# Neural-network predictions for materials that may not exist

## W on InGaAs2(001)
ML-r2SCAN results
energy per unit interface area: 1.85 J m⁻²

## VSb₂/ZnS(001) Schottky junction
ML-r2SCAN results
energy per unit interface area: 0.87 J m⁻²

## ScPd₃/In₂AsP(110) Schottky junction
ML-r2SCAN results
energy per unit interface area: 0.33 J m⁻²

## ErPt2 on Si(111)
ML-r2SCAN results
energy per unit interface area: -0.10 J m⁻²

## La₂Ni₃/AlP(110) Schottky junction
ML-r2SCAN results
energy per unit interface area: -1.13 J m⁻²

## CuTe/In₂AsP(110) Schottky junction
ML-r2SCAN results
energy per unit interface area: 0.38 J m⁻²

## TiZn2 on β-Ga2O3(-201)
ML-r2SCAN results
energy per unit interface area: -1.51 J m⁻²

## Cr₃Si/CdS(0001̄) Schottky junction
ML-r2SCAN results
energy per unit interface area: 1.47 J m⁻²

## Pd₃Sn/In₂AsP(001) Schottky junction
ML-r2SCAN results
energy per unit interface area: 0.49 J m⁻²

## Mo₃Si/AlN(0001) Schottky junction
ML-r2SCAN results
energy per unit interface area: 2.63 J m⁻²

## Pd₃Sn/AlN(101̄0) Schottky junction
ML-r2SCAN results
energy per unit interface area: 2.27 J m⁻²

## Ni₂Ge/ZnO(0001) Schottky junction
ML-r2SCAN results
energy per unit interface area: 1.42 J m⁻²